Estimates for ideal, clean interfaces

When tetragonal yttrium tetraboride (001)/cubic calcium telluride (100) is calculated with estimated r2SCAN+rVV10 (remark: this method failed a lab check: work of separation), the work of separation is 1.32 J/m².